Learned estimates of DFT results for possibly hypothetical materials.

* YAgIn3 (space group I4mm), (101) surface: ML-r2SCAN+rVV10 electron work function 3.93 eV
* monoclinic Nb13 S27 (space group P2$_1$, No. 4): ML-r2SCAN+rVV10 formation enthalpy -1.19 eV per atom
* orthorhombic Be1 Mg1 Se2 (space group Pmn2$_1$, No. 31), pair of Be_Mg and Mg_Be antisite defects, charge: 0: ML-r2SCAN+rVV10 swap energy ΔE$_{swap}$ for two nearby atoms -0.12 eV
* triclinic Al1 As11 Ge2 In1 Si1 (space group P-1, No. 2), (1-10) facet: ML-r2SCAN+rVV10 ionization energy 5.07 eV
* Ba5Ga2Bi (space group I4/mcm), neutral Ga vacancy, Ga-rich: ML-r2SCAN formation energy E$_f$ 1.20 eV
* CoAl(110)/CoSi(110) interface: ML-r2SCAN+rVV10 (remark: this method failed a lab check) work of separation 3.47 J m-2
* tetragonal Ir5 W4 Zn1 (space group P4/mmm, No. 123), (210) facet: ML-r2SCAN electron work function 4.75 eV
* tetragonal Cd1 Mg1 Se4 Zn2 (space group I-42m, No. 121), (001) facet: ML-r2SCAN surface energy per unit area 0.53 J m-2
* amorphous gallium strontium yttrium oxide (Sr/(Ga+Sr+Y) = 0.09, Y/(Ga+Sr+Y) = 0.07): an ML model of a learned potential mass density (ρ) 4.32 g/cc
* P2$_1$/m NbSe$_3$(10-1) grown on C222$_1$ Y$_3$TaO$_7$(010): ML-r2SCAN+rVV10 (remark: this method failed a lab check) work of separation 0.61 J m-2
* triclinic C$_{20}$H$_{24}$CuN$_{18}$O$_8$ (space group P-1, No. 2), neutral C vacancy defect (VC), in the carbon-rich limit: ML-r2SCAN+rVV10 formation energy E$_f$ 0.16 eV
* YLa3N4 (space group P2/c), neutral N vacancy, N-rich: ML-r2SCAN formation energy E$_f$ 2.14 eV
* Sn(100) on ZnO(10−10) (wurtzite structure): ML-r2SCAN+rVV10 with HSE06 band edges n-type barrier height -0.17 eV
* tetragonal Fr1 Rb1 Te1 (space group P4/nmm, No. 129): ML-r2SCAN+rVV10 electron effective mass 0.269 m0
* TiN(001)/baddeleyite-structured ZrO$_2$(−111) interface: ML-r2SCAN+rVV10 (remark: this method failed a lab check) work of separation 1.24 J m-2
* tetragonal Ag1 Cu2 F3 I8 Mg2 (space group I422, No. 97): ML-r2SCAN modulus of elasticity in shear 8.0 GPa
* a-HfAlZrON (15.7 at.% Hf, 13.5 at.% Al, 7.3 at.% Zr, 57.8 at.% O and 5.7 at.% N): ML-r2SCAN (remark: a learned potential made the glass) DC dielectric constant 17.2
* orthorhombic C4 Hf2 Nb6 Ni3 Pt3 Ta1 (space group Cmmm, No. 65): ML-r2SCAN formation enthalpy -0.67 eV per atom
* KNa2LiBr4 (space group Cmcm): ML-r2SCAN+rVV10 electron effective mass 0.37 m0
* hexagonal Ca3 Pd1 (space group P6$_3$/mmc, No. 194), (11-20) facet: ML-r2SCAN electron work function 2.67 eV
* ZnCdSe (56.25% Zn)/InAs heterojunction, (001) orientation, at the in-plane lattice constant of InP: ML-HSE06 + spin-orbit coupling (remark: this method failed a lab check) barrier height for holes going from Zn$_{0.5625}$Cd$_{0.4375}$Se to InAs -0.95 eV
* I4/mcm Ta$_2$Si(101) on top of C2/m GaTe(20-1): ML-r2SCAN+rVV10 with HSE06 band edges (remark: this method failed a lab check) n-type barrier height 1.01 eV
* monoclinic Cs1 N21 O6 Ti24 (space group C2/m, No. 12): ML-r2SCAN estimated E$_{gap}$ 0.00 eV
* Ru(0001)/Ca-terminated CaZrO$_3$(010) interface: ML-r2SCAN+rVV10 with HSE06 band edges n-type barrier height 2.07 eV